Wherever a method is named below, the value is a machine-learned estimate of what it would give, not a calculation or measurement. Some random noise has been added.

With exchange and correlation described by estimated DFT-r2SCAN, the interfacial work of separation (both surfaces relaxed, impurity retained by the one that binds it more strongly) for Fe(110) deposited over F at 2.8 atoms per nm² on RuSi(110) (remark: not checked against measurements) is about 3.0 J/m^2.
The binding energy of the complex for neutral pair from neutral constituents (> 0 is attractive) obtained with estimated DFT-HSE06 for a F_i-Ni_i pair in α-Ge is 0.9 eV.
The short answer is that the estimated DFT-HSE06 binding energy of the complex (positive means attraction) for neutral defects for a pair made of a Bi-for-O substitution and Pd at an interstitial site in orthorhombic HfO2 (#29) is about 4.2 eV.
Density functional theory with estimated DFT-HSE06 puts the incremental binding energy (separate cluster and interstitial minus the combined complex, all neutral) for a vacancy with four Si on neighbouring lattice sites in diamond-cubic germanium after capturing a single Al interstitial at 6.0 eV.
Estimated DFT-HSE06 predicts the capture energy (drop in energy on adding one neutral interstitial to the neutral cluster) for one Pd atom in an interstitial position trapped by a vacancy with two S on neighbouring lattice sites in Ge to be about 2.4 eV.
Turning to interstitial Cl at the interface between VPd3 (relaxed from COD 2311010) and SiGe(001) (remark: an idealized interface), the estimated DFT-r2SCAN interfacial segregation energy (energy at the preferred interface site, taking the semiconductor interior as zero) amounts to -2.3 eV.
The estimated DFT-HSE06 number for the total binding energy (energy released on assembling the neutral cluster from isolated neutral defects) of the CSi2V cluster in diamond-cubic Ge (Fd-3m) is -0.14 eV.
The estimated DFT-HSE06 binding energy (positive if they attract) (between neutral defects) for Br on S's site next to interstitial N in 2H-WS2 (P63/mmc) is 0.26 eV.
With the estimated DFT-r2SCAN functional, the work of separation for an interface holding 9.2 F atoms per square nanometre between Mo(110) and LaScO3(010) (remark: not checked against measurements) works out to 1.6 J/m^2.
Based on estimated DFT-HSE06, the association energy (neutral pair from neutral constituents, positive means attraction) for the beryllium-copper pair (Be(Ga)–Cu(i)) in CuAu-I ordered In0.5Ga0.5As (P-4m2, ordered alloy) is estimated at 1.1 eV.
Within the estimated DFT-r2SCAN approximation, the segregation energy for the Al0.6Si0.4O1.7/Si(001) heterointerface hosting a single Se atom replacing Si (remark: an idealized interface; a learned potential made the glass) takes the value -1.3 eV.
